Estimates, from a fitted model

Columns: ML-estimated modulus of elasticity [GPa]; ML-estimated bulk modulus [gigapascals]
Li10Nb2Ga4Pb3 | 78, 49.8
Ti2Cu2InSb | 141, 105
SrGd2B2O7 | 137, 127
V4In2O13 | 68, 48.1
P3W2 | 295, 223
Ce2Mn12As7 | 124, 82
AlFeGe | 180, 121
CW0.8Zr0.2 | 505, 356
Sr3Ca15YAsO22 | 157, 105
Fe0.3Pt0.7 | 240, 246
Cu0.6Ta0.4 | 181, 173
CaNiPPd3 | 141, 133
HfLuTaCoC4 | 328, 239
Ti2Zr3Rb4S | 21.3, 17.7
Na3In6SnTeP5 | 54, 42.5
Pr9Ga4 | 54, 46.4